Neural-network predictions for possibly hypothetical materials (not simulated directly).

When In-Zn-Zr-O glass (cation ratio In:Zn:Zr = 67:20:13) is calculated with ML-r²SCAN+rVV10 (remark: a learned potential made the glass), the ΔEf is -2.02 eV per atom.
When the (001) surface of YAu2 [I4/mmm] is calculated with ML-DFT (r2SCAN), the work function φ is 4.74 eV.
We ran ML-r²SCAN+rVV10 on amorphous Au45P33La22 oxide (remark: a learned potential made the glass) and found that its density (d) is 6.26 g/cc.
When IGO glass (Ga:In = 96:4) is calculated with ML-r²SCAN+rVV10 (remark: a learned potential made the glass), the Young modulus is 118 GPa.
We ran ML-DFT (r2SCAN) on Cu2(PO4)F [C2/c] and found that its G is 50 GPa.
When an ordered RaHf1.5Zr2.5N4(11-2) slab [C2/m] is calculated with ML-r²SCAN+rVV10, the work function φ is 2.53 eV.
We ran ML-DFT (r2SCAN) on Ta2N [P4_2/mnm] and found that its electron-phonon resistivity at 300 K is 26.4 micro-ohm cm.
When Sr2CdO2Cl2 [P2] is calculated with ML-DFT (r2SCAN) (remark: without LO-TO splitting), the highest phonon wavenumber at q = 0 (without LO–TO splitting) is 523 cm⁻¹.
We ran ML-GW (G₀W₀@r²SCAN) on Cd11Zn4IrTe16 [I-42m] and found that its predicted Eg is 0.96 eV.
When a Li2W2N4O15(221) slab [Pn-3m] (from the bulk band edges) is calculated with ML-DFT (r2SCAN), the ionization potential (IP) is 7.71 eV.
We ran ML-r²SCAN+rVV10 with HSE06 band edges on P312 SrGeTeO6(0001) covered by R-3m Ti8C5(01-15) (remark: this method failed a lab check) and found that its electron barrier height is 0.51 eV.
We ran ML-r²SCAN+rVV10 with HSE06 band edges on Si_Bi in anti-Ruddlesden–Popper Ca4Bi2O (remark: further charges may be stable) and found that its ε(0/−) − Ev is 0.08 eV.